Machine-learning estimates, not calculations

At the surrogate r2SCAN+rVV10 level, Fm-3m Rh(111) on C2/m BiS2(10-1) (remark: this method failed a lab check: work of separation) shows an interfacial work of separation of 2.45 J/m^2.
At the surrogate r2SCAN+rVV10 level, the tetragonal Pd4Se (100)/tetragonal RuO2 (101) interface shows an interfacial work of separation of 2 J/m^2.
At the surrogate r2SCAN+rVV10 level, the CuPd (110)/Ru-terminated caesium chloride-structured RuSi (111) interface (remark: this method has passed no lab check, and failed one on pairs that react) shows an interfacial work of separation of 3.31 J/m^2.
At the surrogate r2SCAN+rVV10 level, the cubic Rh2P (110)/cubic Ni (111) interface shows an interfacial work of separation of 3.48 J/m^2.
According to surrogate r2SCAN+rVV10, the orthorhombic CaPtO3 (010)/rhombohedral RbSmO2 (0001) interface has an interfacial work of separation of 1.46 J/m^2.
At the surrogate r2SCAN+rVV10 level, the tetragonal Mo3B2 (201)/cubic RuAl (110) interface shows an interfacial work of separation of 5.14 J/m^2.
At the surrogate r2SCAN+rVV10 level, P63/mmc MoSe2(0001) on Pmmn CrSBr(001) shows an interfacial work of separation of 0.23 J/m^2.
According to surrogate r2SCAN+rVV10, the tetragonal Zr2Ni (110)/cubic CaTe (100) interface (remark: this method failed a lab check: work of separation) has an interfacial work of separation of 1.37 J/m^2.
At the surrogate r2SCAN+rVV10 level, the cubic V (110)/cubic Cu (110) interface shows an interfacial work of separation of 4.09 J/m^2.
At the surrogate r2SCAN+rVV10 level, Cmcm ZrSi2(021) on P63/mmc Er(10-10) shows an interfacial work of separation of 3.18 J/m^2.
At the surrogate r2SCAN+rVV10 level, the orthorhombic LaScO3 (100)/cubic Rb2S (110) interface shows an interfacial work of separation of 0.9 J/m^2.
According to surrogate r2SCAN+rVV10, the monoclinic SnNb2O6 (100)/orthorhombic RbO (011) interface has an interfacial work of separation of 0.47 J/m^2.
At the surrogate r2SCAN+rVV10 level, the orthorhombic TiGe2 (111)/tetragonal SrGa4 (101) interface shows an interfacial work of separation of 1.63 J/m^2.
At the surrogate r2SCAN+rVV10 level, the rhombohedral HgIn (01-12)/cubic FeCo (110) interface shows an interfacial work of separation of 2.37 J/m^2.
According to surrogate r2SCAN+rVV10, the hexagonal CoSn (10-10)/trigonal Ag2BaS2 (10-11) interface (remark: this method failed a lab check: work of separation) has an interfacial work of separation of 1.17 J/m^2.
According to surrogate r2SCAN+rVV10, the cubic VH2 (111)/cubic AgCl (100) interface (remark: this method failed a lab check: work of separation) has an interfacial work of separation of 0.71 J/m^2.
At the surrogate r2SCAN+rVV10 level, the hexagonal Tc (0001)/monoclinic MoTe2 (001) interface shows an interfacial work of separation of 1.72 J/m^2.
At the surrogate r2SCAN+rVV10 level, the hexagonal PtSn (10-10)/cubic K2SnCl6 (110) interface (remark: this method failed a lab check: work of separation) shows an interfacial work of separation of 0.35 J/m^2.
At the surrogate r2SCAN+rVV10 level, the cubic Ir2P (110)/cubic BaMoO3 (110) interface shows an interfacial work of separation of 2.02 J/m^2.
At the surrogate r2SCAN+rVV10 level, the cubic Fe3Al (100)/orthorhombic PbZrO3 (001) interface (remark: this method failed a lab check: work of separation) shows an interfacial work of separation of 2.27 J/m^2.
According to surrogate r2SCAN+rVV10, the cubic LiCl (100)/rhombohedral InSe (0001) interface has an interfacial work of separation of 0.24 J/m^2.
At the surrogate r2SCAN+rVV10 level, P-3m1 Ag2F(01-11) on Fm-3m SrSe(100) (remark: this method failed a lab check: work of separation) shows an interfacial work of separation of 0.99 J/m^2.
According to surrogate r2SCAN+rVV10, P6/mmm LaCu2(0001) on Pm-3n W(111) has an interfacial work of separation of 4.72 J/m^2.
According to surrogate r2SCAN+rVV10, the tetragonal CuGaS2 (101)/tetragonal CaZnF4 (101) interface has an interfacial work of separation of 1.05 J/m^2.